Machine-learning estimates, not calculations

When a ZrAl3(001)/Ti(0001) junction is calculated with ML-r²SCAN+rVV10, the work of separation (WoS) is 4.06 J/m^2. When a K(100)/Y2C3(100) junction is calculated with ML-r²SCAN+rVV10, the work of separation (WoS) is 0.83 J/m^2. We ran ML-r²SCAN+rVV10 on Cmcm YSi(010) on F-43m NbRuSb(110) (remark: this method failed a lab check: work of separation) and found that its work of separation (WoS) is 2.33 J/m^2. When Rh(001) on HfN(001) (rock salt structure) is calculated with ML-r²SCAN+rVV10 (remark: this method has passed no lab check, and failed one on pairs that react), the interfacial cleavage energy is 4.42 J/m^2. We ran ML-r²SCAN+rVV10 on I4/mmm Pa(110) on Fddd RuGa2(010) (remark: this method failed a lab check: work of separation) and found that its work of separation (WoS) is 3.85 J/m^2. We ran ML-r²SCAN+rVV10 on a BaMg2Sb2(10-11)/BiFeO3(11-20) junction and found that its work of separation (WoS) is 1.3 J/m^2. When Pnnm OsSb2(110) on Fd-3m ZnAl2O4(110) is calculated with ML-r²SCAN+rVV10, the work of separation (WoS) is 0.93 J/m^2. We ran ML-r²SCAN+rVV10 on an Y2Ge2O7(001)/HgCdO2(11-1) junction and found that its work of separation (WoS) is 1.3 J/m^2. We ran ML-r²SCAN+rVV10 on a MoGe2(001)/MgTe2(110) junction (remark: this method failed a lab check: work of separation) and found that its work of separation (WoS) is 1.62 J/m^2. We ran ML-r²SCAN+rVV10 on Fm-3m ScB12(110) on Pnma CaTiO3(100) (remark: this method failed a lab check: work of separation) and found that its work of separation (WoS) is 2.63 J/m^2. We ran ML-r²SCAN+rVV10 on a LuMg(110)/SnTe(100) junction (remark: this method failed a lab check: work of separation) and found that its work of separation (WoS) is 1.76 J/m^2. When a Co2FeSi(110)/LiGa(110) junction is calculated with ML-r²SCAN+rVV10, the work of separation (WoS) is 2.65 J/m^2. We ran ML-r²SCAN+rVV10 on a Co2MnGa(110)/ZnSe(110) junction (remark: this method failed a lab check: work of separation) and found that its work of separation (WoS) is 1.5 J/m^2. When P6/mmm YSi2(10-11) on Cmc21 WP2(111) is calculated with ML-r²SCAN+rVV10, the work of separation (WoS) is 2.11 J/m^2. When a ScNi2(111)/Y2C(0001) junction is calculated with ML-r²SCAN+rVV10, the work of separation (WoS) is 3.24 J/m^2. When a LiPd(0001)/ScB2(11-20) junction is calculated with ML-r²SCAN+rVV10, the work of separation (WoS) is 3.46 J/m^2. We ran ML-r²SCAN+rVV10 on a NiAl(111)/CuInSe2(110) junction (remark: this method failed a lab check: work of separation) and found that its work of separation (WoS) is 1.67 J/m^2. We ran ML-r²SCAN+rVV10 on a Hf(0001)/Hf5Ge3(10-10) junction and found that its work of separation (WoS) is 3.88 J/m^2. When Fddd TiSi2(111) on Fm-3m Ca(111) is calculated with ML-r²SCAN+rVV10, the work of separation (WoS) is 2.01 J/m^2. We ran ML-r²SCAN+rVV10 on an Ir(111)/BaAg5(11-21) junction and found that its work of separation (WoS) is 2.77 J/m^2. We ran ML-r²SCAN+rVV10 on Ag(001) on BeAl2O4(101) (olivine structure) (remark: this method failed a lab check: a work of adhesion's change between two substrates) and found that its interfacial cleavage energy is 0.85 J/m^2. When a LuIr2(100)/Cr3C(011) junction is calculated with ML-r²SCAN+rVV10, the work of separation (WoS) is 4.63 J/m^2. We ran ML-r²SCAN+rVV10 on Fe(110)/Sr-ended SrZrO3(101) (orthorhombic perovskite structure) (remark: this method failed a lab check: a work of adhesion's change between two substrates) and found that its interfacial cleavage energy is 1.14 J/m^2. We ran ML-r²SCAN+rVV10 on a TbNiSb(110)/GaP(110) junction and found that its work of separation (WoS) is 1.44 J/m^2.